Properties predicted by machine learning for materials that may not exist (not calculations):

Crystal & Symmetry & Method & Interband ε2 (1.25 eV) \\
\hline
tetragonal Fe3 Rh3 Sn12 W1 Zn3 & I4/mcm & ML-DFT-r2SCAN & 33.8 \\